Estimated by a model fitted to DFT

Compound & Space group & Case & Theory & Migration barrier [eV] \\
\hline
silicon carbide & P6$_3$mc, no. 186 & V$_{\mathrm{C}}$-mediated Sn$_{\mathrm{C}}$ diffusion, 4H, +2 charge state & ML-estimated HSE06 & 5.9 \\
germanium & - & F hopping between interstitial positions, +1 charge state & ML-r²SCAN & 1.22 \\
zirconia & P4$_2$/nmc, no. 137 & Pd hopping between interstitial positions, tetragonal, +1 charge state & surrogate r²SCAN & 1.81 \\
germanium dioxide & P4$_2$/mnm, no. 136 & Co hopping between interstitial positions, rutile, neutral & ML-HSE06 & 0.26 \\
titanium dioxide & P4$_2$/mnm, no. 136 & Ag hopping between interstitial positions, rutile, +3 charge state & ML-r²SCAN & 0.79 \\
silica & P3$_2$21, no. 154 & Cu hopping between interstitial positions, α-quartz, neutral & ML-predicted r²SCAN & 0.14 \\
GaSb & F-43m & Nb migration by the vacancy mechanism, zinc-blende, on Ga's site, paired with a vacancy of Ga, charge +2 & estimated r²SCAN & 1.9 \\
YOF & R-3m & Sb migration by the vacancy mechanism, rhombohedral, on Y's site, paired with a vacancy of Y, charge -3 & surrogate HSE06 & 3.04 \\
cadmium telluride & - & Co hopping between interstitial positions, -1 charge state & surrogate HSE06 & 0.57 \\
titanium carbide & Fm$\bar{3}$m, no. 225 & V$_{\mathrm{C}}$-mediated Hf$_{\mathrm{C}}$ diffusion, rock-salt & surrogate r²SCAN & 4.67 \\
alumina & R$\bar{3}$c, no. 167 & C hopping between interstitial positions, corundum, +2 charge state & ML-estimated r²SCAN & 2.85 \\
Y2O3 & Ia-3 & B migration by the interstitial mechanism, bixbyite, charge +1 & estimated HSE06 & 1.49 \\
tantalum carbide & Fm$\bar{3}$m, no. 225 & V$_{\mathrm{Ta}}$-mediated As$_{\mathrm{Ta}}$ diffusion, rock-salt & ML-estimated r²SCAN & 4.37 \\
gallium phosphide & - & Te hopping between interstitial positions, +2 charge state & ML-predicted r²SCAN & 1.34 \\
zinc telluride & - & Co hopping between interstitial positions, -1 charge state & estimated HSE06 & 0.57 \\
hafnium oxide & Pca2$_1$, no. 29 & Co hopping between interstitial positions, polar orthorhombic, +2 charge state & estimated r²SCAN & 2.76 \\